Estimates for ideal, clean interfaces

{"compound": "tetragonal TiH2(101)/cubic TaIr3(111)", "method": "surrogate r2SCAN+rVV10", "work of separation [J/m²]": 3.7}
{"compound": "C15 YPt2(100)/tetragonal Ir3Si(110)", "method": "surrogate r2SCAN+rVV10", "work of separation [J/m²]": 4.6}
{"compound": "Cu(111) on Ti2N(110) (anti-rutile structure)", "method": "surrogate r2SCAN+rVV10", "remark": "this method has passed no lab check, and failed one on pairs that react", "work of separation [J/m²]": 3}
{"compound": "monoclinic MgV2O6(001)/tetragonal CdAs2(110)", "method": "surrogate r2SCAN+rVV10", "work of separation [J/m²]": 0.7}
{"compound": "half-Heusler TmNiSb(110)/monoclinic TaON(100)", "method": "surrogate r2SCAN+rVV10", "work of separation [J/m²]": 1.5}
{"compound": "hexagonal TaS2(0001)/rhombohedral KNdS2(10-14)", "method": "surrogate r2SCAN+rVV10", "remark": "this method failed a lab check: work of separation", "work of separation [J/m²]": 0.5}
{"compound": "Ni(111) on top of TiSi2(010) (C54 type)", "method": "surrogate r2SCAN+rVV10", "remark": "this method has passed no lab check, and failed one on pairs that react", "work of separation [J/m²]": 4.1}
{"compound": "Pd(111) on Hf-ended HfB2(0001) (aluminium diboride structure)", "method": "surrogate r2SCAN+rVV10", "remark": "this method has passed no lab check, and failed one on pairs that react", "work of separation [J/m²]": 5.7}
{"compound": "cubic HfN(100)/rhombohedral CaUO4(01-12)", "method": "surrogate r2SCAN+rVV10", "remark": "this method failed a lab check: work of separation", "work of separation [J/m²]": 2.9}
{"compound": "orthorhombic PtSi(101)/hexagonal BaAgSb(0001)", "method": "surrogate r2SCAN+rVV10", "remark": "this method failed a lab check: work of separation", "work of separation [J/m²]": 0.9}
{"compound": "hexagonal Ru(10-11)/orthorhombic CaAg(010)", "method": "surrogate r2SCAN+rVV10", "work of separation [J/m²]": 2.8}
{"compound": "Ce(001) on top of rutile-structured OsO2(101)", "method": "surrogate r2SCAN+rVV10", "remark": "this method has passed no lab check, and failed one on pairs that react", "work of separation [J/m²]": 5}
{"compound": "tetragonal La2O2Te(102)/rhombohedral NaNO3(10-14)", "method": "surrogate r2SCAN+rVV10", "work of separation [J/m²]": 0.5}
{"compound": "tetragonal Sn(110)/tetragonal CuBSe2(101)", "method": "surrogate r2SCAN+rVV10", "remark": "this method failed a lab check: work of separation", "work of separation [J/m²]": 1.1}
{"compound": "Ir(111) on NbO(110) (niobium monoxide structure)", "method": "surrogate r2SCAN+rVV10", "remark": "this method has passed no lab check, and failed one on pairs that react", "work of separation [J/m²]": 3.7}
{"compound": "P4/mmm CoPt(101) on Cmcm FeAl6(111)", "method": "surrogate r2SCAN+rVV10", "work of separation [J/m²]": 3.8}
{"compound": "rhombohedral Ti5Al2C3(0001)/trigonal Ti6O(0001)", "method": "surrogate r2SCAN+rVV10", "work of separation [J/m²]": 4.5}
{"compound": "Ni(001) on B-ended HfB2(0001) (aluminium diboride structure)", "method": "surrogate r2SCAN+rVV10", "remark": "this method has passed no lab check, and failed one on pairs that react", "work of separation [J/m²]": 5.4}
{"compound": "tetragonal MoO2(100)/cubic Ir(111)", "method": "surrogate r2SCAN+rVV10", "work of separation [J/m²]": 2.3}
{"compound": "cubic CoAl(110)/monoclinic SrNb2O6(010)", "method": "surrogate r2SCAN+rVV10", "remark": "this method failed a lab check: work of separation", "work of separation [J/m²]": 1.2}
{"compound": "tetragonal SrGa4(101)/tetragonal Bi2O2Se(112)", "method": "surrogate r2SCAN+rVV10", "remark": "this method failed a lab check: work of separation", "work of separation [J/m²]": 1.4}
{"compound": "Fm-3m HoS(100) on P4/mbm V3B2(100)", "method": "surrogate r2SCAN+rVV10", "work of separation [J/m²]": 2.4}
{"compound": "bcc Nb(100)/trigonal CaI2(0001)", "method": "surrogate r2SCAN+rVV10", "remark": "this method failed a lab check: work of separation", "work of separation [J/m²]": 0.4}
{"compound": "hexagonal WB2(0001)/orthorhombic GeF2(101)", "method": "surrogate r2SCAN+rVV10", "remark": "this method failed a lab check: work of separation", "work of separation [J/m²]": 1.6}
{"compound": "hexagonal NiSb(10-10)/orthorhombic NbB(001)", "method": "surrogate r2SCAN+rVV10", "work of separation [J/m²]": 2.3}
{"compound": "tetragonal WSi2(001)/orthorhombic ThSe2(001)", "method": "surrogate r2SCAN+rVV10", "remark": "this method failed a lab check: work of separation", "work of separation [J/m²]": 1.4}
{"compound": "orthorhombic PdSe2(001)/orthorhombic Al4CO4(010)", "method": "surrogate r2SCAN+rVV10", "work of separation [J/m²]": 0.3}
{"compound": "tetragonal Cu2CdGeSe4(001)/cubic KMgF3(110)", "method": "surrogate r2SCAN+rVV10", "work of separation [J/m²]": 0.3}
{"compound": "P63/mmc CuScO2(10-10) on P63/mmc InGaO3(0001)", "method": "surrogate r2SCAN+rVV10", "work of separation [J/m²]": 1.8}
{"compound": "tetragonal CrO2(100)/rhombohedral NiS(11-20)", "method": "surrogate r2SCAN+rVV10", "work of separation [J/m²]": 0.8}
{"compound": "Fm-3m Th(100) on C2/m AlNbO4(001)", "method": "surrogate r2SCAN+rVV10", "remark": "this method failed a lab check: work of separation", "work of separation [J/m²]": 1.3}
{"compound": "Fd-3m LiZn(111) on Im-3m Cr(111)", "method": "surrogate r2SCAN+rVV10", "work of separation [J/m²]": 3}